Q: What does ML-r2SCAN+rVV10 with HSE06 band edges give for a tin dopant on an antimony site in AlSb (aluminium antimonide) (space group P63mc, No. 186) (remark: further charges may be stable)?
A: The (0/-) defect level above the top of the valence band is 0.12 eV.

Task: estimate the ML-r2SCAN+rVV10 result for Sr5CaTe6 (space group C2/m, No. 12).
Answer: effective mass of a hole (m*_h) 0.63 m₀

Q: What does ML-r2SCAN+rVV10 give for the Mn2TeSe(11-20) surface (space group R3m, No. 160)?
A: The ionization potential (IP) is 5.45 eV.

Q: What does ML-r2SCAN give for the (001) surface of NiIrBi6 (space group C2/m)?
A: The r²SCAN adsorption energy of NH3 is -0.67 eV.